Values estimated by a neural network for possibly hypothetical materials (not simulated directly)

[ML-r2SCAN] TaPt4 (I4/m), (121) facet: work function = 5.3 eV
[ML-r²SCAN+rVV10 with HSE06 band edges] P6222 NbGe2(10-10) on Pca21 Bi2MoO6(110) (remark: this method failed a lab check): n-type SBH = 0.1 eV
[ML-r2SCAN] N impurity in Au at T = 850 K: grain-boundary segregation free energy ΔG_seg = -0.3 eV
[ML-r2SCAN] V3Cr13 (Amm2): estimated band gap = 0.0 eV
[an ML model of a dielectric-dependent hybrid + SOC] Ba0.5Pb0.5HfO3/KNbO3 on SrTiO3(001) (remark: this method failed a lab check): Ec(second layer) - Ec(first layer) = -1.6 eV
[ML-r2SCAN] CaLaNiSi (R3m), La and Ni on each other's sites, charge: 0: ΔE for site exchange of a nearby atom pair = 3.1 eV
[ML-r²SCAN and r²SCAN+rVV10] NaCl·2H2O (P21/c): low-frequency dielectric constant = 4.5
[ML-r²SCAN+rVV10] melt-quenched amorphous ZrNbBiOx (Zr:Nb:Bi = 79:16:5) (remark: a learned potential made the glass): dens. = 5.6 g/cm3